Surrogate-model predictions

We ran estimated r2SCAN+rVV10 on P42/mmc PtS(101) on P-3m1 Li2CeP2(0001) and found that its work of separation W_sep is 1 J m-2. We ran estimated r2SCAN+rVV10 on face-centered cubic Al (111)/orthorhombic BaBr2 (100) (remark: this method failed a lab check: work of separation) and found that its work of separation W_sep is 0.29 J m-2. When hexagonal TaSi2 (10-11)/cubic HoTl (111) is calculated with estimated r2SCAN+rVV10, the work of separation W_sep is 2.72 J m-2. We ran estimated r2SCAN+rVV10 on hexagonal Hf (10-10)/rutile-type IrO2 (110) and found that its work of separation W_sep is 6.11 J m-2. When TaN (10-11) [P-62m]/rhombohedral NaNO3 (10-11) is calculated with estimated r2SCAN+rVV10 (remark: this method failed a lab check: work of separation), the work of separation W_sep is 1.09 J m-2. When orthorhombic PtSi (101)/face-centered cubic Pt (110) is calculated with estimated r2SCAN+rVV10, the work of separation W_sep is 4.19 J m-2. We ran estimated r2SCAN+rVV10 on cubic MgAl2O4 (110)/cubic AlP (110) and found that its work of separation W_sep is 1.65 J m-2. We ran estimated r2SCAN+rVV10 on orthorhombic RuGa2 (001)/rhombohedral Te4O9 (0001) and found that its work of separation W_sep is 1.1 J m-2. We ran estimated r2SCAN+rVV10 on Pnma PdSi(101) on Cmcm BaPdS2(010) (remark: this method failed a lab check: work of separation) and found that its work of separation W_sep is 0.94 J m-2. When trigonal La2O3 (0001)/rhombohedral NdAlO3 (0001) is calculated with estimated r2SCAN+rVV10, the work of separation W_sep is 1.5 J m-2. We ran estimated r2SCAN+rVV10 on Pm-3m TiTc(100) on Pm-3m CuAu3(110) and found that its work of separation W_sep is 3.86 J m-2. When trigonal SrGeTeO6 (0001)/rhombohedral ZnGeO3 (0001) is calculated with estimated r2SCAN+rVV10, the work of separation W_sep is 1.06 J m-2.